the GaAs/Al0.1875Ga0.8125As0.75Sb0.25 heterojunction, strained to InP (001) was studied in ML-HSE06 + SOC (remark: this method failed a lab check), where its valence band step from Al0.1875Ga0.8125As0.75Sb0.25 to GaAs equals -0.03 eV.
the InAs/InxGa1−xAs (x = 0.1875) heterojunction, strained to GaAs (001) was studied in ML-HSE06 + SOC (remark: this method failed a lab check), where its valence band step from In0.1875Ga0.8125As to InAs equals 0.27 eV.
Within ML-HSE06 + SOC, AlP/In0.4375Ga0.5625Sb on InP(001) (remark: this method failed a lab check) is found to have a valence band step from In0.4375Ga0.5625Sb to AlP of -1.59 eV.
Within ML-HSE06 + SOC, the In0.6875Al0.3125As0.875P0.125/In0.375Ga0.625As0.9375P0.0625 heterojunction, strained to GaSb (110) (remark: this method failed a lab check) is found to have a valence band step from In0.375Ga0.625As0.9375P0.0625 to In0.6875Al0.3125As0.875P0.125 of -0.26 eV.
Within ML-HSE06 + SOC, the In0.875Al0.125As0.3125P0.6875/Al0.25Ga0.75As0.8125P0.1875 heterojunction, strained to GaAs0.5625Sb0.4375 (001) (remark: this method failed a lab check) is found to have a valence band step from Al0.25Ga0.75As0.8125P0.1875 to In0.875Al0.125As0.3125P0.6875 of -0.29 eV.
Within ML-HSE06 + SOC, the In0.5625Al0.1875Ga0.25As/AlxGa1−xAs (x = 0.8125) heterojunction, strained to In0.625Al0.375As (001) (remark: this method failed a lab check) is found to have a valence band step from Al0.8125Ga0.1875As to In0.5625Al0.1875Ga0.25As of 0.14 eV.
Within ML-HSE06 + SOC, the GaP/AlxGa1−xAs (x = 0.75) heterojunction, strained to Al0.4375Ga0.5625P (001) (remark: this method failed a lab check) is found to have a valence band step from Al0.75Ga0.25As to GaP of -0.25 eV.
the AlAs1−xSbx (x = 0.5)/InxAl1−xSb (x = 0.0625) heterojunction, strained to InP (110) was studied in ML-HSE06 + SOC (remark: this method failed a lab check), where its valence band step from In0.0625Al0.9375Sb to AlAs0.5Sb0.5 equals -0.59 eV.
the InxGa1−xP (x = 0.4375)/AlxGa1−xAs (x = 0.5625) heterojunction, strained to AlP0.75Sb0.25 (001) was studied in ML-HSE06 + SOC (remark: this method failed a lab check), where its valence band step from Al0.5625Ga0.4375As to In0.4375Ga0.5625P equals -0.17 eV.
the InxGa1−xAs (x = 0.3125)/Si1−xGex (x = 0.21875) heterojunction, strained to GaAs (110) was studied in ML-HSE06 + SOC (remark: this method failed a lab check), where its valence band step from Si0.78125Ge0.21875 to In0.3125Ga0.6875As equals 0.12 eV.
the AlxGa1−xSb (x = 0.4375)/ZnTe heterojunction, strained to InAs0.75Sb0.25 (001) was studied in ML-HSE06 + SOC (remark: this method failed a lab check), where its valence band step from ZnTe to Al0.4375Ga0.5625Sb equals 0.53 eV.
Within ML-HSE06 + SOC, the InAs/In0.375Al0.625As0.625Sb0.375 heterojunction, strained to InAs (110) (remark: this method failed a lab check) is found to have a valence band step from In0.375Al0.625As0.625Sb0.375 to InAs of -0.11 eV.
the GaAs1−xPx (x = 0.1875)/In0.625Al0.1875Ga0.1875As heterojunction, strained to GaAs (001) was studied in ML-HSE06 + SOC (remark: this method failed a lab check), where its valence band step from In0.625Al0.1875Ga0.1875As to GaAs0.8125P0.1875 equals -0.17 eV.
the GaAs1−xSbx (x = 0.625)/AlxGa1−xAs (x = 0.125) heterojunction, strained to In0.8125Al0.1875P (001) was studied in ML-HSE06 + SOC (remark: this method failed a lab check), where its valence band step from Al0.125Ga0.875As to GaAs0.375Sb0.625 equals 0.58 eV.
the GaAs/Hg0.125Zn0.875S0.875Se0.125 heterojunction, strained to In0.75Al0.25As (001) was studied in ML-HSE06 + SOC (remark: this method failed a lab check), where its valence band step from Hg0.125Zn0.875S0.875Se0.125 to GaAs equals 0.95 eV.
the InxGa1−xAs (x = 0.875)/In0.4375Al0.5625As0.375P0.625 heterojunction, strained to InP (110) was studied in ML-HSE06 + SOC (remark: this method failed a lab check), where its valence band step from In0.4375Al0.5625As0.375P0.625 to In0.875Ga0.125As equals 0.58 eV.